Estimated by a model fitted to DFT

ML-estimated HSE06 predicts that the first-neighbour pair formed by Ca occupying one Hf site and Ag on the Hf sublattice in monoclinic HfO2 (space group P21/c) (remark: shallow levels aren't counted) has a 0/-1 charge-state transition energy above the VBM of 0.8 eV. surrogate HSE06 gives a nearest-neighbor pair of phosphorus substituting for aluminum and carbon replacing an oxygen atom in α-Al2O3 a defect-pair binding energy for C_O(-1) + P_Al(+1) → C_O–P_Al(0) of 4.39 eV. ML-HSE06 gives a complex of the Ni-on-Zn substitution and Ca occupying one Zn site at nearest-neighbour separation in wurtzite ZnO (space group P63mc) a binding energy (positive if they attract) (between neutral defects) of 0.02 eV. ML-estimated HSE predicts that the complex formed by Ta on the La site and vanadium in an interstitial position in hexagonal lanthanum sesquioxide (space group P-3m1, trigonal) (remark: shallow levels aren't counted) has a triple acceptor level (2-/3-) above E_v of 5.04 eV. ML-predicted HSE06 gives the In_Ge-Co_i complex in rutile GeO2 (space group P42/mnm) a neutral-state association energy of 4 eV. ML-estimated HSE06 gives the Ag-on-Ga substitution and an interstitial Co atom side by side in zinc-blende GaAs a binding energy (positive if they attract) (Fermi level at mid-gap) of 0.83 eV. ML-DFT (r2SCAN) gives vanadium migration by the interstitial mechanism in ZrO2 (space group P42/nmc) (tetragonal, charge +3) a migration barrier of 2.22 eV. ML-estimated HSE06 gives a complex of an As_In substitution and interstitial Cl in bixbyite In2O3 a Fermi-level-dependent binding energy at the host's own trapped hole's level of -0.41 eV. ML-predicted HSE06 predicts that Pd on Si's site next to interstitial Cu in diamond cubic Si has a defect-pair binding energy for Pd_Si(-1) + Cu_i(+1) → Pd_Si–Cu_i(0) of 0.87 eV. surrogate HSE06 gives the W_Y-O_i complex in cubic Y2O3 a binding energy for E_F pinned at mid-gap of 1.8 eV. estimated HSE06 predicts that an extra Ni atom between lattice sites in the first coordination shell of the Ge_Si substitutional defect in 4H-SiC (remark: shallow levels aren't counted) has a 0/-1 level below the conduction band minimum of 0.13 eV. estimated HSE06 predicts that Be on the C site paired with Cr at a C site in C (space group Fd-3m) has a stabilization energy of the pair in Be_C(-1) + Cr_C(+1) → Be_C–Cr_C(0) of 4.77 eV.